Neural-network predictions for known or invented materials

Sr2ScIrO6 (R-3) by ML-r²SCAN => F_vib(200 K) 44 meV/atom
manganocolumbite (MnNb2O6) by ML-r2SCAN+U => F_vib(200 K) 59 meV/atom
lanthanum calcium platinum oxide La2CaPtO6 (P21/c, monoclinic) by ML-r²SCAN => F_vib(200 K) 44 meV/atom
Si2Sb6PtSe15 (Pbca, orthorhombic) by ML-r2SCAN+rVV10 => F_vib(200 K) -6 meV/atom
ZrW2O8 (I-42m) by ML-r²SCAN => F_vib(200 K) 59 meV/atom
magnesium tin silicide Mg6Sn2Si (Immm, orthorhombic) by ML-r²SCAN => F_vib(200 K) 15 meV/atom
CoGeO3 (C2/c, monoclinic) by ML-r2SCAN+U => F_vib(200 K) 62 meV/atom
GaGeSe3 (P-31m, trigonal) by ML-r2SCAN+rVV10 => F_vib(200 K) 1 meV/atom
barium copper niobium oxide BaCu3NbO5 (P1, triclinic) by ML-r²SCAN => F_vib(200 K) 34 meV/atom
francium cesium strontium fluoride Fr6Cs4Sr5F20 (Pbam, orthorhombic) by ML-r²SCAN => F_vib(200 K) -5 meV/atom
MgGe2Se3 (Immm, orthorhombic) by ML-r²SCAN => F_vib(200 K) -8 meV/atom
AgGaTeSe (Cc) by ML-r2SCAN+rVV10 => F_vib(200 K) -13 meV/atom
lanthanum magnesium vanadium nitride LaMg2VN4 (Pmn21, orthorhombic) by ML-r²SCAN => F_vib(200 K) 63 meV/atom
Al2CF2 (P-3m1) by ML-r2SCAN+rVV10 => F_vib(200 K) 72 meV/atom
potassium cerium thorium nitride KCeThN3 (Fdd2, orthorhombic) by ML-r²SCAN => F_vib(200 K) 29 meV/atom
YGa(AsO4)2 (I-4m2) by ML-r²SCAN => F_vib(200 K) 65 meV/atom
SrAg2SnSeS3 (P1) by ML-r2SCAN+rVV10 => F_vib(200 K) -7 meV/atom
Ba2MgSbAs (Cmc21, orthorhombic) by ML-r2SCAN+rVV10 => F_vib(200 K) -13 meV/atom
lutetium niobium oxide LuNbO4 (P2/c, monoclinic) by ML-r²SCAN => F_vib(200 K) 57 meV/atom
ruthenium tungsten oxide Ru2WO6 (P2/c, monoclinic) by ML-r²SCAN => F_vib(200 K) 66 meV/atom
NdCr(SeO3)2Cl (P-1, triclinic) by ML-r2SCAN+U => F_vib(200 K) 47 meV/atom
Ni2ZnO3 (Pmmn) by ML-r²SCAN => F_vib(200 K) 48 meV/atom
actinium hafnium sulfide Ac2HfS5 (Pnma, orthorhombic) by ML-r²SCAN => F_vib(200 K) 9 meV/atom
CaCo2Te4 (P21/m) by ML-r2SCAN+U => F_vib(200 K) -3 meV/atom